# Properties predicted by machine learning for possibly hypothetical materials

Crystal, Theory, Remark, Mass density ρ_m [g/cm³]
glassy Te61In30Ge9, ML-r2SCAN+rVV10, a learned potential made the glass, 5.68